Properties predicted by machine learning for possibly hypothetical materials

With ML-r2SCAN, we obtain for Mo3Sn on amorphous HfO2 with 7 O/nm² between them (remark: a learned potential made the glass) a unrelaxed work of separation of 2.34 J/m². With ML-r2SCAN, we obtain for SiO2 with a Rh3Ga metal gate (remark: a learned potential made the glass) a unrelaxed work of separation of 0.44 J/m². With ML-r2SCAN, we obtain for NiSi on amorphous HfO2 (remark: a learned potential made the glass) a unrelaxed work of separation of 1.58 J/m². Calculations on ZrO2 with a crystalline Ir3Sc metal gate with ML-r2SCAN (remark: a learned potential made the glass) yield a unrelaxed work of separation of 3.72 J/m².